Learned estimates of DFT results for known or invented materials.

## SrCoRhO4 (No. 62)
ML-r²SCAN results
predicted band gap: 0.73 eV

## PbZr0.25Ge0.75O3/PbZrO3 interface, coherently strained to (001)-oriented SrTiO3
an ML model of a dielectric-dependent hybrid+SOC results
remark: this method failed a lab check
hole barrier from the first layer into the second: -0.16 eV

## amorphous Hf0.8Al0.09La0.07Zr0.04O1.92
ML-r²SCAN+rVV10 results
remark: a learned potential made the glass
Young's modulus: 143 GPa

## amorphous As69Sn18Si13 oxide
ML-r²SCAN+rVV10 results
remark: a learned potential made the glass
density: 4.20 g/cm³

## Y5B (P21/c)
ML-r²SCAN results
remark: without LO-TO splitting
highest zone-center phonon frequency: 375 cm-1

## In (No. 12), dilute-limit Ta incorporation
ML-r²SCAN+rVV10 results
heat of solution from its element: 1.89 eV

## Ag2MoO4 (No. 111), Ag self-interstitial
ML-HSE results
remark: further charges may be stable
transition level above valence band (+1/0): 2.46 eV

## AgNb2S4 (No. 58), (1 3 0) slab
ML-r²SCAN results
surface energy: 0.67 J/m2